ZnAl2O4 (Fd-3m) by ML-PBEsol+U -> ε(0) 9.1
Cr<sub>2</sub>In<sub>7</sub>Lu<sub>2</sub>Zn (P-62m) by ML-r2SCAN -> room-temperature resistivity 48 micro-ohm cm
MgSe<sub>3</sub>Zr (R-3), selenium-on-zirconium antisite defect (Se<sub>Zr</sub>) by ML-HSE06 (remark: further charges may be stable) -> (0/−1) level relative to the valence band maximum 1.27 eV
BeNa<sub>4</sub>P<sub>2</sub> (R-3m) by ML-r2SCAN and r2SCAN+rVV10 -> ε(0) 8.6